Estimated by a model fitted to DFT

Crystal, Space group, Case, Functional, Result
GaSb, F-43m, "+2 state of Sn(i), zinc-blende", ML-r2SCAN, long-range migration barrier 1.14 eV
NiSi2, Fm-3m, "O(Si) diffusing via V(Si), fluorite-type", ML-r2SCAN, diffusion barrier 1.64 eV
CdTe, -, "+1 state of Pt atom at an interstitial site, zinc-blende", estimated r2SCAN, activation energy for migration 0.42 eV
GaP, F-43m, "mobile interstitial Ag [+2], zinc-blende", estimated HSE06, migration barrier 0.6 eV
SiC, P63mc, "Co migration by the interstitial mechanism, 4H, charge +3", ML-r2SCAN, activation energy for migration 3.29 eV
W, -, "vacancy-mediated Y_W (V_W partner), bcc", ML-r2SCAN, diffusion barrier 2.09 eV
θ-Al2O3, -, interstitial Sr atoms [+2], estimated r2SCAN, migration barrier 1.09 eV
BeO, -, "Cl on O moving with a neighbouring V_O with charge +1, wurtzite", ML-estimated r2SCAN, hopping barrier for long-range diffusion 5.02 eV
MgO, Fm-3m, "Se migration by the interstitial mechanism, rock-salt, charge 0", ML-r2SCAN, migration barrier 1.14 eV
ZrO2, -, "interstitial Co atoms, q = +3, tetragonal", ML-r2SCAN, migration barrier 2.79 eV
HfO2, -, "+1 state of P on interstitial sites, polar orthorhombic", ML-predicted r2SCAN, long-range migration barrier 1.12 eV
ZnO, P63mc, "Y on the Zn site paired with a Zn vacancy, q = -1, wurtzite", surrogate r2SCAN, migration barrier 1.42 eV
litharge-type SnO, -, Ti_int(+4), surrogate HSE06, kinetic barrier to long-range diffusion 1.07 eV
"crystalline InGaZnO4, with Ga and Zn ordered in rows", -, I on interstitial sites [+1], ML-predicted r2SCAN, activation energy for migration 0.74 eV
anatase TiO2, -, mobile interstitial Mo [+4], ML-predicted HSE06, diffusion barrier 1.83 eV
ZnTe, F-43m, "Y on interstitial sites in charge state +3, zinc-blende", ML-predicted HSE06, hopping barrier for long-range diffusion 1.38 eV
bixbyite In2O3, -, Mo_i^+1, estimated r2SCAN, migration energy 1.39 eV
zinc-blende AlAs, -, +2 state of mobile interstitial Pd, surrogate r2SCAN, diffusion barrier 0.66 eV
WS2, P63/mmc, "interstitial Cu diffusion, bulk 2H, charge +2", ML-estimated r2SCAN, activation energy for migration 0.68 eV
Ga2O3, -, "-1 state of P(Ga) diffusing via V(Ga), β-phase", ML-HSE06, hopping barrier for long-range diffusion 3.58 eV
ZrSiO4, I41/amd, "Pt interstitial in charge state 0, zircon-type", ML-estimated HSE06, energy barrier for diffusion (excluding formation) 0.32 eV
silicon, -, Cd_Si bound to a nearest-neighbour Si vacancy with charge 0, surrogate r2SCAN, diffusion barrier 1.68 eV
GaN, -, "O substituting N and migrating via a N vacancy with charge 0, wurtzite", ML-estimated r2SCAN, migration enthalpy 4.31 eV
YOF, -, "Nb interstitial with charge +2, rhombohedral", ML-estimated r2SCAN, kinetic barrier to long-range diffusion 1.86 eV